At the ML-r2SCAN+rVV10 level, the neutral Se vacancy in Bi2Se3 (R-3m) shows a change in net magnetic moment per vacancy of -0.001 Bohr magnetons.
According to ML-r²SCAN, Cs7Lu2Ga2O5 (Pmm2) has a density of states at the Fermi level of 0.146 per eV per atom.
At the ML-r2SCAN+U level, K2InCl2F4 (P4mm) shows a vibrational free energy at 100 K of 28.2 meV/atom.
At the ML-r²SCAN level, BaZnRu2Al (I-4m2) shows an interband part of Im ε(ω) at a photon energy of 0.5 eV of 39.5.
At the ML-r²SCAN level, La3Co2Si4Mo3 (P-6m2) shows an energy advantage of parallel spin alignment over the best alternative arrangement of -7 meV per magnetic atom.
According to ML-r2SCAN+U+rVV10, Cd3MnI8 (R-3m) has a hole eff. mass (ab plane) of 1.23 mₑ.
At the ML-r²SCAN level, Cr3Ir (Pm-3n) shows a vibrational free energy at 100 K of 34.0 meV/atom.
According to ML-r²SCAN, CaMg4Ir2 (P42/mnm) has an interconnect figure of merit ρλ of 18.7 ×10⁻¹⁶ Ω m².